Estimates for ideal, clean interfaces

[ML-r²SCAN+rVV10] Ba3SiO5(001) on a wurtzite CuI(11-20) substrate: W_sep = 0.5 J m-2
[ML-r²SCAN+rVV10] ScB2(11-20) on a Tc(0001) substrate: W_sep = 4.73 J m-2
[ML-r²SCAN+rVV10] CuAu(101) on KMgF3(110) (cubic perovskite structure) (remark: this method failed a lab check: a work of adhesion's change between two substrates): W_sep = 0.47 J m-2
[ML-r²SCAN+rVV10] LaMg(100) on a LaRh(001) substrate: W_sep = 1.91 J m-2
[ML-r²SCAN+rVV10] Pa-3 RuS2(100) on P4/nmm BaZrN2(001): W_sep = 1 J m-2
[ML-r²SCAN+rVV10] CuS(0001) on a CsICl2(01-12) substrate (remark: this method failed a lab check: work of separation): W_sep = 0.46 J m-2
[ML-r²SCAN+rVV10] Ni(100) on a Na2S5(011) substrate (remark: this method failed a lab check: work of separation): W_sep = 2.78 J m-2
[ML-r²SCAN+rVV10] P-4m2 AlInAs2(100) [zincblende (110)] on P21/c HfO2(111): W_sep = 1.26 J m-2
[ML-r²SCAN+rVV10] V2C(010) on a TaB2(0001) substrate: W_sep = 5.08 J m-2
[ML-r²SCAN+rVV10] TiW(100) [bcc (100)] on a CuPN2(101) substrate (remark: this method failed a lab check: work of separation): W_sep = 4.48 J m-2
[ML-r²SCAN+rVV10] AuSn(0001) on a TaSb2(20-1) substrate: W_sep = 1.52 J m-2
[ML-r²SCAN+rVV10] SrAg5(11-21) on a HoTl(110) substrate: W_sep = 1.81 J m-2
[ML-r²SCAN+rVV10] CuSe2(001) on a PtSn2(111) substrate: W_sep = 1.07 J m-2
[ML-r²SCAN+rVV10] Nb3Sn(110) on a Si3Ge(112) [diamond structure (110)] substrate (remark: this method failed a lab check: work of separation): W_sep = 4.61 J m-2
[ML-r²SCAN+rVV10] Nb3B2(100) on a Cu2SiSe3(010) substrate (remark: this method failed a lab check: work of separation): W_sep = 2.61 J m-2
[ML-r²SCAN+rVV10] Re(0001) deposited on InTaO4(010) (wolframite type) (remark: this method failed a lab check: a work of adhesion's change between two substrates): W_sep = 1.89 J m-2
[ML-r²SCAN+rVV10] Au(110) on a RbSmO2(0001) substrate (remark: this method failed a lab check: work of separation): W_sep = 0.67 J m-2
[ML-r²SCAN+rVV10] F-43m TmNiSb(110) on F-43m ScPdSb(110): W_sep = 3.02 J m-2
[ML-r²SCAN+rVV10] MnIr(112) on a TaB2(10-11) substrate: W_sep = 3.59 J m-2
[ML-r²SCAN+rVV10] Ta2C(01-11) on a ScSi(001) substrate: W_sep = 2.55 J m-2
[ML-r²SCAN+rVV10] Mn5Ge3(10-10) on an InGaSb2(100) [zincblende (110)] substrate (remark: this method failed a lab check: work of separation): W_sep = 1.32 J m-2
[ML-r²SCAN+rVV10] Mg(10-10) on a ZrNi3(10-10) substrate: W_sep = 2.99 J m-2
[ML-r²SCAN+rVV10] Fe(110) deposited on Si-terminated W5Si3(110) (W5Si3 type) (remark: this method has passed no lab check, and failed one on pairs that react): W_sep = 4.36 J m-2
[ML-r²SCAN+rVV10] P63/mmc PtSn(10-10) on I4/mcm Ni2B(211): W_sep = 2.34 J m-2